Approximate values: calculated results with some random noise added.

The approximate r2SCAN meta-GGA number for the energy relative to the main interface site (in place of Ga, in the fourth atomic layer of In0.5Ga0.5P) of an interfacial Mn impurity occupying the Al, Ga or In site in the In0.5Al0.5P-on-In0.5Ga0.5P(001) heterostructure (1.55×10¹⁴ cm⁻²) is 0.0 eV.
Turning to the fluorine interstitial at the interface between In0.5Al0.5As and the In0.5Ga0.5As(001) substrate (1.44×10¹⁴ cm⁻²), the approximate HSE06 hybrid DFT energy relative to the main interface site (as an interstitial, in the interior of In0.5Ga0.5As) amounts to 0.76 eV.
This section concerns interfacial Cu_i in Si0.5Ge0.5/Ge(001) (1.55×10¹⁴ cm⁻²) (remark: another sort of site lies lower; the alloy is an ordered stand-in), whose energy relative to the main interface site (in place of Ge, in the second atomic layer of Ge) in approximate HSE06 hybrid DFT is 0.3 eV.
This section concerns Sn in place of Ge or Si at the interface of Si0.5Ge0.5 on Ge(001) (1.55×10¹⁴ per cm²) (remark: the alloy is an ordered stand-in), whose energy relative to the main interface site (in place of Ge, in the first atomic layer of Si0.5Ge0.5) in approximate r2SCAN meta-GGA is 0.03 eV.
Approximate HSE06 hybrid DFT predicts the energy relative to the main interface site (in place of Si, in the third atomic layer of Si0.75Ge0.25) for thallium occupying germanium or silicon sites at the interface of silicon grown on (001)-oriented Si0.75Ge0.25 (1.66×10¹⁴ cm⁻²) (remark: the alloy is an ordered stand-in) to be -0.05 eV.
Turning to Sb incorporated on Ge or Si sites at the boundary between the Si0.5Ge0.5 layer and the underlying Si(110) (1.19×10¹⁴ cm⁻²) (remark: the alloy is an ordered stand-in), the approximate r2SCAN meta-GGA energy relative to the main interface site (in place of Si, in the interior of Si) amounts to -0.1 eV.
Note on Si in place of Ga at the interface of InAs on GaSb(001) (1.33×10¹⁴ per cm²): energy relative to the main interface site (in place of Ga, in the fourth atomic layer of GaSb) with approximate HSE06 hybrid DFT is about 0.03 eV.
Approximate r2SCAN meta-GGA | substitutional Ga on Ge or Si sites at the Ge/Si0.25Ge0.75(001) interface (1.59×10¹⁴ cm⁻²) (remark: the alloy is an ordered stand-in) | energy relative to the main interface site (in place of Ge, in the interior of Si0.25Ge0.75) | about 0.1 eV
Note that the approximate r2SCAN meta-GGA energy relative to the main interface site (in place of Ge, in the interior of Ge) for gallium replacing germanium or silicon at the interface of Si0.5Ge0.5 grown on (001)-oriented germanium (1.55×10¹⁴ cm⁻²) (remark: the alloy is an ordered stand-in) is about -0.03 eV.
The energy relative to the main interface site (as an interstitial, in the interior of Ge) for the Ge/Si(111) heterojunction with Li incorporated interstitially at the interface (1.95×10¹⁴ cm⁻²), according to approximate HSE06 hybrid DFT, is about 0.13 eV.
Density functional theory with approximate r2SCAN meta-GGA puts the energy relative to the main interface site (in place of Si, in the sixth atomic layer of Si) for Te substituting for Ge or Si at the Ge/Si(111) heterointerface (1.95×10¹⁴ cm⁻²) at -0.01 eV.
The approximate r2SCAN meta-GGA data give the energy relative to the main interface site (in place of Ga, in the third atomic layer of GaAs) for the Cd-for-Al or Cd-for-Ga substitution at the heterointerface of Al0.25Ga0.75As on (001)-oriented GaAs (1.56×10¹⁴ cm⁻²) as -0.05 eV.
At the approximate r2SCAN meta-GGA level, the energy relative to the main interface site (in place of Si, in the sixth atomic layer of Si) for Be substituting for Ge or Si at the Ge/Si(001) heterointerface (1.69×10¹⁴ cm⁻²) is about 1.02 eV.
The energy relative to the main interface site (in place of Ge, in the second atomic layer of Ge) obtained with approximate HSE06 hybrid DFT for Sb substituting for Ge at the interface between GaAs and the Ge(001) substrate (1.55×10¹⁴ cm⁻²) is about 0.02 eV.
Checked the approximate HSE06 hybrid DFT energy relative to the main interface site (in place of Si, in the interior of Si) for C substituting for Ge or Si at the Ge/Si(001) heterointerface (1.69×10¹⁴ cm⁻²) and got about 0.0 eV.
For B in place of Al or Ga at the interface of Al0.25Ga0.75N on GaN(0001) (2.85×10¹⁴ per cm²), the approximate r2SCAN meta-GGA energy relative to the main interface site (in place of Al, in the interior of Al0.25Ga0.75N) is about 0.0 eV.
